None of the values below was calculated or measured; each is a machine-learned estimate of what the named method would yield. Some random noise has been added.

Q: What is the ML-predicted HSE06 pair stabilization energy (energy saved by combining two neutral defects into a neutral complex) for a defect pair in TiO2 (P42/mnm) with a single Co atom replacing Ti next to one vanadium atom in an interstitial position? A: about 3.74 eV.
For vanadium on the Ge sublattice and P occupying one Ge site side by side in SiGe (F-43m), the ML-predicted HSE06 association energy (energy released on pairing, with all species neutral) is about 1.4 eV.
ML-predicted r2SCAN+rVV10 predicts the relaxed adhesion energy (work per area to split the interface, minimized over which surface keeps the impurity) for Cu(001)/zircon-type HfSiO4(101) with a sheet density of 1.3e15 S atoms per cm² between film and substrate (remark: this method failed a lab check: a work of adhesion's change between two substrates) to be 0.6 J/m2.
The ML-predicted HSE06 functional places the pair binding energy (energy of the isolated neutral defects minus that of the neutral pair) for a defect pair in SiGe (F-43m) with the Ge monovacancy next to W at an interstitial site at 2.3 eV.
With ML-predicted r2SCAN+rVV10, the relaxed interfacial work of separation for the interface between TiN(001) and TiSi-ended Mn5Si3-type Ti5Si3(0001) containing 0.43 ML of B (remark: this method has passed no lab check, and failed one on pairs that react) is 2.61 J/m2.
The ML-predicted r2SCAN+rVV10 prediction for the relaxed work of adhesion of the Ta(110)/MoSi2(001) (molybdenum disilicide structure) interface after the addition of 12.0 O atoms per square nanometre (remark: this method has passed no lab check, and failed one on pairs that react) is about 1.90 J/m2.
Turning to In(101) on α-cristobalite-type SiO2(101) with an amount of N equivalent to 0.22 ML trapped beneath the film (remark: not checked against measurements), the ML-predicted r2SCAN interfacial work of separation (both surfaces relaxed, impurity retained by the one that binds it more strongly) amounts to 0.0 J/m².
